Machine-learning estimates, not calculations

At the ML-predicted r2SCAN+rVV10 level, hexagonal molybdenum disulfide (0001) covered by cubic platinum diphosphide (110) shows a separation work of 0.3 J m-2.
According to ML-predicted r2SCAN+rVV10, cubic manganese selenide (100) covered by orthorhombic Rb₂Se₃(010) has a separation work of 0.6 J m-2.
According to ML-predicted r2SCAN+rVV10, I4/mmm Pt2Si(101) on Imm2 Cu2GeTe3(121) has a separation work of 1.4 J m-2.
According to ML-predicted r2SCAN+rVV10, zirconium(0001) in contact with rutile-structured silica(100) (remark: this method failed a lab check: a work of adhesion's change between two substrates) has an ideal work of separation (W_sep) of 1.5 J m-2.
According to ML-predicted r2SCAN+rVV10, trigonal tin disulfide (0001) covered by β-Zr₂N₂S(0001) has a separation work of 0.7 J m-2.
At the ML-predicted r2SCAN+rVV10 level, orthorhombic Ca₃VN₃(100) covered by cubic niobium-tin(100) (remark: this method failed a lab check: work of separation) shows a separation work of 1.5 J m-2.
At the ML-predicted r2SCAN+rVV10 level, cubic indium antimonide (110) covered by orthorhombic indium monosulfide (100) shows a separation work of 0.2 J m-2.
At the ML-predicted r2SCAN+rVV10 level, MAX-phase Zr₂InN(0001) covered by orthorhombic AuSn₄(110) shows a separation work of 3 J m-2.
According to ML-predicted r2SCAN+rVV10, C2/m BiSe2(100) on F-43m CdSe(110) has a separation work of 0.8 J m-2.
According to ML-predicted r2SCAN+rVV10, cubic scandium antimonide (100) covered by B2 TbMg(110) has a separation work of 1.5 J m-2.
At the ML-predicted r2SCAN+rVV10 level, platinum(111) in contact with B-terminated ditantalum boride (001) (remark: this method has passed no lab check, and failed one on pairs that react) shows an ideal work of separation (W_sep) of 4.8 J m-2.
According to ML-predicted r2SCAN+rVV10, rhombohedral RbTmO₂(0001) covered by trigonal calcium iodide (0001) has a separation work of 0.2 J m-2.
According to ML-predicted r2SCAN+rVV10, tetragonal BaZrN₂(001) covered by L21 Co₂FeAl(110) (remark: this method failed a lab check: work of separation) has a separation work of 1 J m-2.
At the ML-predicted r2SCAN+rVV10 level, pyroxene-type BiGaO₃(010) covered by ZrSi2-type hafnium digermanide (021) (remark: this method failed a lab check: work of separation) shows a separation work of 0.4 J m-2.
At the ML-predicted r2SCAN+rVV10 level, mullite-type Bi₂Al₄O₉(010) covered by rhombohedral antimony(0001) (remark: this method failed a lab check: work of separation) shows a separation work of 0.2 J m-2.
According to ML-predicted r2SCAN+rVV10, α-CdP₂(110) covered by chalcopyrite magnesium germanium phosphide (100) has a separation work of 0.8 J m-2.
According to ML-predicted r2SCAN+rVV10, Pmc21 AlInN2(110) [wurtzite (10-10)] on I41/a BaMoO4(101) has a separation work of 1.1 J m-2.
At the ML-predicted r2SCAN+rVV10 level, Ti(0001) on HfN(110) (rock salt structure) (remark: this method has passed no lab check, and failed one on pairs that react) shows an ideal work of separation (W_sep) of 4.6 J m-2.
At the ML-predicted r2SCAN+rVV10 level, rhombohedral calcium carbonate (101̄4) covered by hexagonal rhenium(101̄1) (remark: this method failed a lab check: work of separation) shows a separation work of 1 J m-2.
At the ML-predicted r2SCAN+rVV10 level, orthorhombic SrCaSi(001) covered by cubic sodium bromide (100) shows a separation work of 0.5 J m-2.
At the ML-predicted r2SCAN+rVV10 level, orthorhombic germanium monosulfide (100) covered by rhombohedral barium hexafluoronickelate(IV) (101̄0) shows a separation work of 0.5 J m-2.
According to ML-predicted r2SCAN+rVV10, scheelite-type hafnium germanate (112) covered by hexagonal palladium silicide (101̄0) (remark: this method failed a lab check: work of separation) has a separation work of 2 J m-2.
According to ML-predicted r2SCAN+rVV10, CsCl-type HoHg(111) covered by cubic HoTl(110) has a separation work of 2 J m-2.
At the ML-predicted r2SCAN+rVV10 level, hexagonal YCu₅(0001) covered by hexagonal niobium nitride (101̄0) shows a separation work of 2.8 J m-2.
According to ML-predicted r2SCAN+rVV10, tetragonal Cs₂HgO₂(110) covered by tetragonal lanthanum oxychloride (001) has a separation work of 0.2 J m-2.
According to ML-predicted r2SCAN+rVV10, Pa-3 CuS2(100) on Pnma SrZrO3(101) (remark: this method failed a lab check: work of separation) has a separation work of 0.7 J m-2.
According to ML-predicted r2SCAN+rVV10, tetragonal rubidium tetrafluoroaluminate (001) covered by orthorhombic dicobalt silicide (100) (remark: this method failed a lab check: work of separation) has a separation work of 0.2 J m-2.
According to ML-predicted r2SCAN+rVV10, tantalum nitride (112̄0) (P6̄m2) covered by tetragonal pentatantalum trisilicide (110) has a separation work of 4.2 J m-2.
At the ML-predicted r2SCAN+rVV10 level, ε-GaSe(0001) covered by tetragonal NbPd₃(001) (remark: this method failed a lab check: work of separation) shows a separation work of 1 J m-2.
According to ML-predicted r2SCAN+rVV10, I41/amd Mo2N(100) on Cmcm ZrGe2(021) has a separation work of 2.5 J m-2.
According to ML-predicted r2SCAN+rVV10, hexagonal Nb₄AlC₃(0001) covered by hexagonal palladium monotelluride (0001) has a separation work of 3.4 J m-2.
According to ML-predicted r2SCAN+rVV10, trigonal Mg₃Nb₆O₁₁(112̄0) covered by D03 LaMg₃(110) (remark: this method failed a lab check: work of separation) has a separation work of 2.3 J m-2.